Surrogate-model predictions

BiGaO3(100)/Na4OI2(001)
functional: ML-r2SCAN+rVV10
work of separation: 0.4 J/m²

CuGaSe2(101)/Sr2NBr(0001)
functional: ML-r2SCAN+rVV10
work of separation: 0.4 J/m²

Na(111)/Ta2AlC(0001)
functional: ML-r2SCAN+rVV10
work of separation: 1.5 J/m²

PtSi(100)/ErAs(100)
functional: ML-r2SCAN+rVV10
work of separation: 1.7 J/m²

ScB12(111)/IrGe4(0001)
functional: ML-r2SCAN+rVV10
work of separation: 3 J/m²

SrY2O4(100)/hexagonal CdS(10-10)
functional: ML-r2SCAN+rVV10
work of separation: 0.6 J/m²

Pm-3m ScPt(111) on P4/mmm MnIr(110)
functional: ML-r2SCAN+rVV10
work of separation: 3.7 J/m²

RbGeI3(110)/Ba3Nb2O8(01-12)
functional: ML-r2SCAN+rVV10
work of separation: 0.5 J/m²

CaAg(001)/Si3Ge(112) [diamond structure (110)]
functional: ML-r2SCAN+rVV10
remark: this method failed a lab check: work of separation
work of separation: 2.2 J/m²

NbRh3(110)/BAs(110)
functional: ML-r2SCAN+rVV10
remark: this method failed a lab check: work of separation
work of separation: 3.4 J/m²

NdAlO3(10-11)/La4Ti3O12(01-12)
functional: ML-r2SCAN+rVV10
work of separation: 2.3 J/m²

LuIr2(100)/Y2Ti2O7(100)
functional: ML-r2SCAN+rVV10
remark: this method failed a lab check: work of separation
work of separation: 2.6 J/m²